Q: What does ML-HSE06 give for the (1-10) surface of CuMoF6 (P-1) (from the bulk band edges)?
A: The ionisation energy is 7.89 eV.

Task: estimate the ML-r2SCAN+rVV10 result for the (21-30) facet of Cs2SnAs2S6 (P-3m1, trigonal) (from the bulk band edges).
Answer: ionisation energy 5.21 eV

Task: estimate the ML-r2SCAN result for the (100) facet of copper aluminium ditelluride (CuAlTe2) (Pna2_1, orthorhombic) (from the bulk band edges).
Answer: ionisation energy 4.89 eV

Q: What does ML-HSE06 give for the (001) facet of Cs2MgF4 (cesium magnesium fluoride) (Pnma, orthorhombic) (from the bulk band edges)?
A: The ionisation energy is 8.18 eV.